# Predictions of a model fitted to DFT for known or invented materials (not first-principles results)

| compound | symmetry | system | functional | remark | (0/+) level relative to the valence band maximum [eV] |
|---|---|---|---|---|---|
| Ga3InSb4 | P-43m | interstitial Ga | ML-HSE06 | further charges may be stable | 0.6 |
| Ag2GeO3 (silver metagermanate) | P212121 | interstitial Li atom | ML-r2SCAN with HSE06 band edges | further charges may be stable | 1.2 |
| Ba2GeSe4 | P21/m | Se-site vacancy | ML-HSE06 | further charges may be stable | 0.6 |
| TeSe5 | C2 | F on Se's site | ML-HSE06 | further charges may be stable | 0.4 |
| HgSe2Zn | Pna21 | substitutional As impurity at the Se site | ML-HSE06 | further charges may be stable | 0.2 |
| In4Mn2Pd3S3Se8 | Pbam | substitutional Pm impurity at the Pd site | ML-HSE06 | further charges may be stable; 4f levels left out | 0.9 |
| Se7TeZn8 | F-43m | substitutional Er impurity at the Zn site | ML-HSE06 | further charges may be stable; 4f levels left out | 2.1 |
| NaBiSe2 | R-3m | V on Bi's site | ML-r2SCAN with HSE06 band edges | further charges may be stable | 0.4 |
| LaO4Pa | C2/c | native Pa interstitial | ML-r2SCAN with HSE06 band edges | further charges may be stable | 4.1 |
| LaSe2 | P21/c | Cl on Se's site | ML-r2SCAN+rVV10 with HSE06 band edges | further charges may be stable | 0.7 |
| AlCdSbTe | R3m | Al on the Cd site | ML-r2SCAN+rVV10 with HSE06 band edges | further charges may be stable | 1.7 |
| Ba3P4Sn2 | P21/c | substitutional C impurity at the P site | ML-HSE06 | further charges may be stable | 0.2 |
| CdO (cadmium oxide) | Fm-3m | interstitial H atom | ML-HSE06 | further charges may be stable | 0.9 |
| CdCuMgSiTe4 | I-4 | substitutional I impurity at the Te site | ML-HSE06 | further charges may be stable | 1.1 |
| Br4K2NpO5Te | C2/m | substitutional C impurity at the O site | ML-HSE06 | further charges may be stable | 1.5 |
| KSe2Sm | R-3m | native K interstitial | ML-HSE06 | further charges may be stable; 4f levels left out | 2.6 |
| AlNO4 | C2/m | N on Al's site | ML-DD-RSH-CAM | further charges may be stable | 2.7 |
| Cu2CdGeTe4 | I-42m | V on Ge's site | ML-HSE06 | further charges may be stable | 0.0 |
| Ag2As4SiZn3 | Pbca | substitutional Cd impurity at the Ag site | ML-r2SCAN with HSE06 band edges | further charges may be stable | 0.6 |
| CuScO2 (copper scandium oxide) | R-3m | substitutional Mg impurity at the Cu site | ML-HSE06 | further charges may be stable | 2.6 |
| Ba2V2O7 (barium pyrovanadate) | Cmc21 | substitutional Cl impurity at the O site | ML-r2SCAN with HSE06 band edges | further charges may be stable | 2.7 |
| Ca2O4Zr | Pbam | substitutional Tm impurity at the Ca site | ML-HSE06 | further charges may be stable; 4f levels left out | 5.1 |
| BeGeP2 | I-42d | Ge on P's site | ML-DD-RSH-CAM | further charges may be stable | 0.1 |
| AgInW2O8 (silver indium tungstate) | P2/c | interstitial Mg atom | ML-HSE06 | further charges may be stable | 2.8 |